Machine-learning estimates for known or invented materials (not first-principles results):

crystal; space group; functional; hydrostatic bulk modulus [GPa]
Mn3In2Sb3O14; C2/m; ML-r2SCAN+U; 175
Nb5NiSn2; P-4m2; ML-r2SCAN meta-GGA; 172
SbInSn2S5; Cmc21; ML-r2SCAN+rVV10; 27
Ti2Co3Ir3; Pmmm; ML-r2SCAN meta-GGA; 228
BaSr4Ca8; C2/m; ML-r2SCAN meta-GGA; 14
LaSBr; Pbca; ML-r2SCAN meta-GGA; 51
BiCrAs2O6; C2/c; ML-r2SCAN+U; 66
Cd2MnGeO6; P-1; ML-r2SCAN+U; 180
V6PdP; Pm-3; ML-r2SCAN meta-GGA; 203
Y12Al8Ir3Rh17; P4mm; ML-r2SCAN meta-GGA; 139
YSc2Cu4Si4; Immm; ML-r2SCAN meta-GGA; 124
BaAu3P3; Pm-3n; ML-r2SCAN meta-GGA; 86
Ti2Ni-type Hf2Rh; -; ML-r2SCAN meta-GGA; 152
Nb2Co2AlSb; P-1; ML-r2SCAN meta-GGA; 171
Cd2GeO4; P4322; ML-r2SCAN meta-GGA; 154
Zn2PtTiO6; P21/c; ML-r2SCAN meta-GGA; 215
HoZnSn2; P4/nmm; ML-r2SCAN meta-GGA; 67
BaBRhP2; P4/nmm; ML-r2SCAN meta-GGA; 92
C16H12Cl2ZnO8; P-1; ML-r2SCAN+rVV10; 15
Ba5Ag2Se8; I4/mmm; ML-r2SCAN meta-GGA; 43
Zr3Ta15Fe6Os2; Cmmm; ML-r2SCAN meta-GGA; 199
Sr4LaPt8Au3; P-62m; ML-r2SCAN meta-GGA; 111
IrAs2; Fm-3m; ML-r2SCAN meta-GGA; 160
La4PdSi3; Pmm2; ML-r2SCAN meta-GGA; 63
In2ZrGa6; P6/mmm; ML-r2SCAN meta-GGA; 69
CaPtF6; R-3m; ML-r2SCAN meta-GGA; 62
Ba3Sn15Bi4; Pm-3m; ML-r2SCAN+rVV10; 43
HfGaAuZn; F-43m; ML-r2SCAN meta-GGA; 129
Na2ZnSiTe4; Pca21; ML-r2SCAN+rVV10; 22
AgCoPF; P4/nmm; ML-r2SCAN meta-GGA; 108
Bi8Te7; C2/m; ML-r2SCAN+rVV10; 30
ScPd5Ge; P4/mmm; ML-r2SCAN meta-GGA; 159